Co2F8SrZn (space group Cmmm) by ML-r²SCAN+U -> widest phonon gap 0 cm-1
Pr2Pt2O7 (space group Fd-3m) by ML-r²SCAN+U -> widest phonon gap 57 cm-1
Ba2Ga3O9ScZn (space group P-1) by ML-r²SCAN -> widest phonon gap 28 cm-1
Bi3OZr5 (space group P63/mcm) by ML-r²SCAN -> widest phonon gap 62 cm-1
La2O6PtZn (space group R-3) by ML-r²SCAN -> widest phonon gap 52 cm-1
Li10O11Si2Sn (space group P21) by ML-r²SCAN -> widest phonon gap 141 cm-1
MnCo2Al3 (space group P4/mmm) by ML-r²SCAN -> widest phonon gap 13 cm-1
Ca9Ir2Rh6Se12Sn3 (space group C2) by ML-r²SCAN -> widest phonon gap 8 cm-1
Cs4CuGaPo4 (space group I222) by ML-r²SCAN+rVV10 -> widest phonon gap 31 cm-1
F6MgNp (space group P4212) by ML-r²SCAN -> widest phonon gap 25 cm-1
NiO3Re3 (space group P-1) by ML-r²SCAN+U -> widest phonon gap 61 cm-1
FeO3Sm (space group Pnma) by ML-r²SCAN+U -> widest phonon gap 34 cm-1
B2CrInO6 (space group R-3) by ML-r²SCAN+U -> widest phonon gap 267 cm-1
Ag2BeSiSe4 (space group Pc) by ML-r²SCAN -> widest phonon gap 131 cm-1
ZnY2Te4 (space group Fd-3m) by ML-r²SCAN+rVV10 -> widest phonon gap 3 cm-1
SbGaVF6 (space group P312) by ML-r²SCAN+U -> widest phonon gap 22 cm-1